Estimated by a model fitted to DFT

surrogate HSE06 gives a Na interstitial beside interstitial H in anatase TiO2 in I41/amd a fixed-charge binding energy for H_i(+1) + Na_i(+1) → H_i–Na_i(+2) of -0.03 eV.
ML-HSE06 gives Zn on Be's site next to interstitial Fe in wurtzite BeO (remark: shallow levels aren't counted) a ε(0/-1) − E_V of 8.11 eV.
ML-estimated HSE06 predicts that the nearest-neighbour pair of Sb at a site normally held by Si and a single Re atom replacing Si in quartz (SiO2) in P3221 has a binding energy (positive if they attract) (Re_Si(+2) + Sb_Si(+1) → Re_Si–Sb_Si(+3)) of -1.53 eV.
surrogate HSE06 gives Al on Ga's site next to Ga on O's site in InGaZnO4 in P2/m (an ordered alloy) (remark: shallow levels aren't counted) a position of the +1/0 level above the VBM of 2.42 eV.
estimated HSE06 predicts that the nearest-neighbour pair of Al at a site normally held by Sn and substitutional La on the Sn site in cassiterite (SnO2) has a pair binding energy at total charge -1 of 0.71 eV.
ML-estimated HSE06 predicts that interstitial K next to interstitial N in silicon (remark: shallow levels aren't counted) has a +2/+1 thermodynamic level (from VBM) of 0.11 eV.
surrogate HSE06 predicts that the first-neighbour pair formed by Br occupying one N site and the B-on-Ga substitution in wurtzite GaN in P63mc has an energy lowering upon pairing, B_Ga(0) + Br_N(0) → B_Ga–Br_N(0) of 1.29 eV.
surrogate HSE06 gives Fe occupying one Al site paired with substitutional Cl on the O site at nearest-neighbour distance in α-Al2O3 (remark: shallow levels aren't counted) a transition level above valence band (+1/0) of 3.59 eV.
ML-HSE06 gives I on N's site next to Zn on Al's site in wurtzite AlN (remark: shallow levels aren't counted) a +2/+1 transition level relative to the CBM (downward) of 5.52 eV.
estimated HSE06 predicts that the nearest-neighbour pair of the Ga_Si substitutional defect and substitutional Mg on the Si site in SiGe, ordered as zinc blende (the real alloy is random) (remark: shallow levels aren't counted) has a transition level above valence band (-2/-3) of 0.75 eV.
ML-estimated HSE06 gives the nearest-neighbour configuration of substitutional Sn on the Si site and N on the C sublattice in 4H-SiC a binding energy of the neutral pair of 0.26 eV.
surrogate HSE06 gives a complex of substitutional N on the O sublattice and an extra, interstitial Mn atom in monoclinic HfO2 in P21/c a binding energy evaluated at the conduction band's bottom of -0.06 eV.
estimated HSE06 gives interstitially diffusing Fe carrying total charge +2 in HfSiO4 in I41/amd (zircon-type) a migration barrier of 0.57 eV.
surrogate r2SCAN meta-GGA predicts that vanadium migration by the interstitial mechanism in BAs in F-43m (zinc-blende, charge +1) has a migration barrier of 2.4 eV.
ML-predicted HSE06 predicts that the Be_In substitutional defect directly beside Sr on the In sublattice in bixbyite In2O3 in Ia-3 has a binding energy associated with Be_In(-1) + Sr_In(-1) → Be_In–Sr_In(-2) of 0 eV.
ML-HSE06 predicts that the nearest-neighbour pair of N at an interstitial site and P on the O sublattice in bixbyite Y2O3 (remark: shallow levels aren't counted) has a CBM-referenced depth of ε(+1/0) of 2.68 eV.
ML-predicted HSE06 predicts that the Be_Ga-P_Ga complex in β-Ga2O3 has a binding energy when E_F lies at mid-gap of 0.95 eV.
ML-HSE06 gives the interstitial Ge atom [+4] in MgO (rock-salt) a rate-limiting migration barrier of 2.11 eV.
surrogate HSE06 predicts that Sc at a site normally held by Hf in the first coordination shell of the K_Zr substitutional defect in Hf0.5Zr0.5O2 in hafnia's polar orthorhombic form, with Hf and Zr in alternate (001) planes (remark: shallow levels aren't counted) has a -1/-2 thermodynamic level (from VBM) of 1.34 eV.
surrogate HSE06 predicts that a single Sn atom replacing Zr with one Ta atom in place of a host Zr atom as its nearest neighbour in monoclinic ZrO2 has a binding energy with pair and constituents neutral of 0.44 eV.
ML-estimated HSE06 predicts that a complex of C at a Se site and a W vacancy in 2H-WSe2 in P63/mmc (remark: shallow levels aren't counted) has a ε(+1/0) measured down from the conduction band edge of 1.43 eV.
estimated r2SCAN gives interstitially diffusing H, q = -1 in GeO2 in P3121 (α-quartz) a kinetic barrier to long-range diffusion of 0.67 eV.
estimated HSE06 predicts that a complex of As substituting for La and an As_O substitution in hexagonal La2O3 (remark: shallow levels aren't counted) has a +7/+5 thermodynamic level below the CBM of 3.93 eV.
ML-HSE06 gives Ga on B's site next to interstitial Na in bulk hexagonal BN (remark: shallow levels aren't counted) a +1/-1 transition level relative to the CBM (downward) of 1.78 eV.
surrogate HSE06 predicts that the Mo_Ga substitutional defect next to Hf substituting for Ga in zinc-blende GaSb in F-43m has a binding energy for Hf_Ga(+1) + Mo_Ga(+1) → Hf_Ga–Mo_Ga(+2) of -0.1 eV.
ML-HSE06 gives interstitial S [+2] in CdTe in F-43m (zinc-blende) a migration enthalpy of 0.75 eV.
surrogate HSE06 predicts that the Re_Ca-Zr_Ca complex in fluorite CaF2 (remark: shallow levels aren't counted) has a ε(+1/0) referenced to the valence band edge of 7.42 eV.
ML-HSE06 gives interstitial N next to interstitial N in zinc-blende AlAs an equilibrium binding energy at mid-gap of 1.76 eV.
ML-predicted HSE06 predicts that a nearest-neighbor pair of substitutional Ga on the N sublattice and F on the O site in sinoite (Si2N2O) has a charge-conserving binding energy for F_O(+1) + Ga_N(+1) → F_O–Ga_N(+2) of -0.11 eV.
ML-r2SCAN gives interstitial Se atoms in the +2 charge state in garnet Y3Al5O12 a migration enthalpy of 1.15 eV.
estimated HSE06 gives a single C atom replacing Mo next to a single Re atom replacing Mo in 2H-MoS2 in P63/mmc a complex binding energy, C_Mo(-1) + Re_Mo(+1) → C_Mo–Re_Mo(0) of 0.49 eV.
ML-predicted HSE06 predicts that P on Ge's site next to Pd on Ge's site in germanium has a binding energy with the Fermi level at the valence band's top of 0.36 eV.